Surrogate-model predictions

{"compound": "I4/mmm Pt2Si(100) on Fm-3m HfC(100)", "method": "ML-predicted r²SCAN+rVV10", "work of separation W_sep [J/m^2]": 2.61}
{"compound": "cubic GaN(110)/ThSe2(100) interface", "method": "ML-predicted r²SCAN+rVV10", "work of separation W_sep [J/m^2]": 0.47}
{"compound": "TaC(100)/SrSn(111) interface", "method": "ML-predicted r²SCAN+rVV10", "work of separation W_sep [J/m^2]": 1.11}
{"compound": "Ir(111) bonded to BaO-terminated cubic perovskite-structured BaZrO3(001)", "method": "ML-predicted r²SCAN+rVV10", "remark": "this method failed a lab check: a work of adhesion's change between two substrates", "work of separation W_sep [J/m^2]": 0.94}
{"compound": "Nb(110) on LiNbO3(11−20) (lithium niobate structure)", "method": "ML-predicted r²SCAN+rVV10", "remark": "this method failed a lab check: a work of adhesion's change between two substrates", "work of separation W_sep [J/m^2]": 2.47}
{"compound": "Zr5Al3C(10-10)/Al(110) interface", "method": "ML-predicted r²SCAN+rVV10", "work of separation W_sep [J/m^2]": 2.75}
{"compound": "Ca(111)/RuB2(100) interface", "method": "ML-predicted r²SCAN+rVV10", "work of separation W_sep [J/m^2]": 2.5}
{"compound": "RbLuS2(0001)/RbHoSe2(10-14) interface", "method": "ML-predicted r²SCAN+rVV10", "work of separation W_sep [J/m^2]": 0.29}
{"compound": "Zr(0001)/NaInSe2(11-20) interface", "method": "ML-predicted r²SCAN+rVV10", "remark": "this method failed a lab check: work of separation", "work of separation W_sep [J/m^2]": 2.34}
{"compound": "Fm-3m PbS(111) on Fm-3m Cs2TeCl6(110)", "method": "ML-predicted r²SCAN+rVV10", "work of separation W_sep [J/m^2]": 0.23}
{"compound": "I41/amd TbPO4(100) on P21/c CaTiSiO5(100)", "method": "ML-predicted r²SCAN+rVV10", "work of separation W_sep [J/m^2]": 0.88}
{"compound": "Cmcm Pd3S(111) on Fm-3m ThP(100)", "method": "ML-predicted r²SCAN+rVV10", "work of separation W_sep [J/m^2]": 2.75}
{"compound": "Hf(0001) on GaN(11−20) (wurtzite structure)", "method": "ML-predicted r²SCAN+rVV10", "remark": "this method failed its lab check", "work of separation W_sep [J/m^2]": 3.27}
{"compound": "HoMg(100)/PtGe2(110) interface", "method": "ML-predicted r²SCAN+rVV10", "work of separation W_sep [J/m^2]": 3.07}
{"compound": "KMgF3(100)/BaGeF6(01-12) interface", "method": "ML-predicted r²SCAN+rVV10", "work of separation W_sep [J/m^2]": 0.55}
{"compound": "Cr(110)/Sr2SnS4(010) interface", "method": "ML-predicted r²SCAN+rVV10", "remark": "this method failed a lab check: work of separation", "work of separation W_sep [J/m^2]": 1.8}